Crystal	Symmetry	Functional	Remark	Result
Cd(0001) coating on Ni<sub>2</sub>B(101)	-	ML-r²SCAN+rVV10	this method failed a lab check	work of separation 2.45 J/m²
monolayer WS2 on TiSe2	-	ML-r²SCAN+rVV10	-	unrelaxed work of separation 0.28 J/m²
K<sub>2</sub>Yb<sub>7</sub>	P-3m1, #164	ML-r²SCAN+rVV10	-	predicted band gap 0.00 eV
TmPd2Sn	Fm-3m, #225	ML-PBEsol + SOC	-	resistivity at 300 K 59 μΩ cm